Estimates, from a fitted model

For each compound: ML-estimated elastic constant C12 [GPa]; ML-estimated average volume per atom [Å³/atom]; ML-estimated Debye temperature [K]; ML-estimated enthalpy of formation [eV/atom]; ML-estimated thermal expansion coefficient [ppm/°C]
F2: 3.57 15.2 160 -0.22 44.1
HoAlCo: 53 17.9 310 -0.46 11.9
copper zirconium fluoride Cu0.97Zr0.03F2: 60 11.7 360 -2.0 13.1
iron cobalt oxide FeCoO2: 122 10.5 460 -1.4 10.0
TbGdCd2 intermetallic: 42.5 26 190 -0.41 14.8
Fe3.26Co0.74: 142 11.8 450 -0.03 10.4
Bi7Mo3 intermetallic: 46.1 25 160 0.13 14.6
Sr2SmGeAsO8: 65 14.2 410 -2.8 9.0